Estimates, from a fitted model

Columns: ML-estimated elastic constant C44 [GPa]; ML-estimated modulus of compression [GPa]
ordered Cs₀.₅Rb₀.₅F is 8 27
V₁.₄₁As₂.₅₉ is 110 140
ordered Li₀.₅Rb₀.₅Cl is 7.4 20
HPt is 62 210
AgFe is 64 110
Se₀.₂₈Ge₀.₇₂ is 24 38
Fe₄Ge₃ is 49 130
SrTeF₈ is 17 28
tetragonal NdPd₂B₂Ru (space group I4/mmm) is 67 180
Ti0.92Ho0.08B1.97 is 240 240
HfNi₂B₂N is 110 240
LiBrO₃ is 18 30
NbAl2 is 90 140
manganese disilicide is 120 150
Ag₃Al is 56 100
Na9Al2Cd3F21 is 22 52